Estimates, from a fitted model

For each compound: ML-estimated static permittivity; ML-estimated bandgap [eV]; ML-estimated modulus of rigidity [GPa]
Ca1.8Mn0.198Zn0.022GeO4: 10.3 4.06 34.8
Zn2MnSi2O7: 7.6 4.74 37.9
MnGa2CoO6: 14.1 1.69 73
Sm2Ge2O7: 12.3 5.02 57
GdFeSi2Te7 (P21/m, #11): 17.9 0.55 16.5
CaBe2Ge2O7: 9.0 5.70 50.0
LiSiAg2C5O6: 5.4 3.52 13.6
CaCu3Pb4O12: 30.3 1.10 62
La2Te3WO12: 19.1 3.67 31.8
MnV2S7: 10.4 1.08 18.1
BaAsNO2: 10.7 3.75 27.1
Sc2CuS4: 13.9 1.13 31.1
K3YP2O8: 9.0 7.54 30.7
SrSm2S4: 15.8 2.77 33.6
HoSiO3: 10.7 6.44 69
CaGe3ZrO9: 10.7 5.34 44.3
FeSc2Te4: 23.3 0.49 23.6
DyNbSnO6: 20.2 3.89 74
Pb2Fe(FO)2: 24.2 2.03 24.7
La4Mg3O10: 28.5 5.04 78
GdSbO4: 13.4 4.31 64
ErHfAsO6: 14.0 5.11 77
Sc3Te0.8Se3.2: 18.8 0.97 36.2
CaAl0.16Fe0.0368Co0.8832Si1.92O6: 8.4 3.72 66